Formula  Method  Remark  Estimated E_g (Tauc) [eV]
amorphous Sb51Si49 oxide  ML-r²SCAN with HSE06's shift  a learned potential made the glass; this method failed a lab check  3.9
amorphous Hf63Si19Ir18 oxide  ML-r²SCAN with HSE06's shift  a learned potential made the glass; this method failed a lab check  4.4